Output of a DFT surrogate for possibly hypothetical materials (not simulated directly).

1. orthorhombic Co6GeSi (101) (No. 65): ML-RPBE adsorption energy of CO by RPBE -1.63 eV
2. orthorhombic BaYCuO3 (No. 62): ML-r²SCAN, quasi-harmonic to first order mean linear thermal expansion at 300 K by r2SCAN 8.4 10⁻⁶/K
3. triclinic Co(MoO4)F (No. 2), calculated at 300 K: ML-r²SCAN+U isotopically pure lattice thermal conductivity 4.1 W/(m K)
4. orthorhombic Sr3Zr3Cd3PbO13 (No. 55), Cd vacancy hopping, ion charge: 2, path: the easiest: ML-HSE06 on a learned potential's paths migration barrier 1.83 eV
5. hexagonal Sr2(CN2)F2 (No. 194): ML-r²SCAN+rVV10 estimated band gap 4.18 eV
6. monoclinic Ag2MnSiS4 (001) (No. 6): ML-DFT-r2SCAN ionization energy 5.32 eV
7. α-Ge3N4: ML-r²SCAN, quasi-harmonic to first order mean linear thermal expansion at 300 K by r2SCAN 1.8 10⁻⁶/K
8. amorphous In12Sb17S71: ML-r²SCAN with HSE06's shift (remark: a learned potential made the glass; this method failed a lab check) estimated Tauc gap 1.78 eV
9. tetragonal Cu2CdGeTe4 (No. 121), Ni at the Cu position (Ni_Cu), defect formation energy minimized over growth conditions: ML-r²SCAN+rVV10 with HSE06 band edges (remark: further charges may be stable) formation energy with Fermi level in mid gap 0.84 eV
10. orthorhombic Y2InAs (No. 63): ML-r²SCAN+rVV10 estimated band gap 0.00 eV
11. Zn0.9375Mg0.0625O/ZnO heterojunction grown on GaN(0001): ML-HSE06+SOC (remark: this method failed a lab check) hole barrier from the first layer into the second -0.04 eV
12. AgCd3O6 (Cm), (010) surface: ML-RPBE adsorption energy of OH by RPBE 0.93 eV
13. a-SiAsTeSe (atomic ratio Si:As:Te:Se = 21:24:37:18): ML-DFT-r2SCAN (remark: a learned potential made the glass) static dielectric constant 11.7
14. orthorhombic AgBaZnF6 (No. 74): ML-DFT-r2SCAN mean electron effective mass 10.2 m_e
15. orthorhombic HfMg3P2 (010) (No. 38): an ML model of the study of adsorption in HSE06 (starting from r²SCAN's structures) adsorption energy of Cl by HSE06 -2.53 eV
16. In0.1875Ga0.8125As0.25Sb0.75/InAs heterojunction grown on GaSb(001): ML-HSE06+SOC (remark: this method failed a lab check) electron barrier from the first layer into the second -0.55 eV
17. cubic Cs2LiTlH6 (No. 225): ML-DFT-r2SCAN estimated band gap 1.64 eV
18. Al with N in solid solution (800 K): ML-DFT-r2SCAN free energy of segregation to grain boundaries -0.32 eV
19. a-Zn16Ga12.2In8.9Ge5.1O57.8: ML-r²SCAN+rVV10 (remark: a learned potential made the glass) formation energy -1.77 eV/atom
20. hexagonal Ti5SiSb3 (No. 193): ML-DFT-r2SCAN formation energy -0.67 eV/atom
21. orthorhombic Ta3NbTe4C2 (No. 62): ML-DFT-r2SCAN plasma frequency 2.33 eV
22. trigonal Ca2PtGa3 (No. 147): ML-DFT-r2SCAN estimated band gap 0.00 eV
23. RbBr (100) (Fm-3m)/Ta3N5 (001) (Cmcm) heterojunction: ML-r²SCAN+rVV10 with HSE06 band edges valence offset (film less substrate) -1.97 eV
24. rhombohedral ZrTiSn (No. 166): ML-DFT-r2SCAN (remark: without LO-TO splitting) highest zone-center phonon frequency 247 cm-1
25. ZnO (10−10)/Pb (111) interface: ML-r²SCAN+rVV10 (remark: this method failed a lab check) work of separation 0.79 J/m²
26. In0.1875Ga0.8125As0.5625P0.4375/Ga0.1875Al0.8125As heterojunction grown on Si0.75Ge0.25(001): ML-HSE06+SOC (remark: this method failed a lab check) electron barrier from the first layer into the second -0.04 eV
27. cubic Ca15Hf3Zr2O25 (100) (No. 216), from the bulk band edges: ML-DFT-HSE06 ionization energy 5.54 eV
28. a-Ge25Si8.3O66.7: ML-r²SCAN+rVV10 (remark: a learned potential made the glass) density 3.27 g/cm³
29. monoclinic Rb3Ba2NaGe2O8 (No. 12): ML-DFT-r2SCAN mean lattice thermal conductivity with one isotope of each element at 300 K by the Boltzmann equation in r2SCAN 1.05 W/(m K)
30. bilayer VTe3: ML-r²SCAN+rVV10 (remark: this method failed a lab check) work of separation 0.378 J/m²
31. largely disordered Tl3Ni on amorphous Al2O3: ML-DFT-r2SCAN (remark: a learned potential made the glass) unrelaxed work of separation 0.38 J/m²
32. Sr2Tb3Si7Pd5Pt3 (I-4m2), (001) surface: ML-DFT-r2SCAN surface energy 1.24 J/m2